About these data: all values are estimated by a machine-learned model of the named method and are neither calculated nor measured. Some random noise has been added.

The ML-HSE sequential binding energy (energy with which the preformed neutral cluster holds one further neutral interstitial) for the Cr_i defect bound to a complex of one vacancy and three P on adjoining lattice sites in diamond-cubic germanium (Fd-3m, #227) is about 3.7 eV.
This section concerns an extra Co atom between lattice sites at the buried interface of nickel monosilicide-covered SiGe(110) (remark: an idealized interface), whose best-site segregation energy in ML-r²SCAN is -2.3 eV.
The work of separation for a film of iridium(111) on Al-terminated titanium aluminum carbide 312 (0001) with H impurities at 3.5e14 cm⁻² at the interface (remark: not checked against measurements), according to ML-r²SCAN, is 4.1 J/m^2.
For silver(111) in contact with Si-terminated trivanadium silicide (111) across an interface containing Cl at 3/4 monolayer coverage (remark: not checked against measurements), the work of separation after relaxation at the ML-r²SCAN level of theory is 0.3 J/m^2.
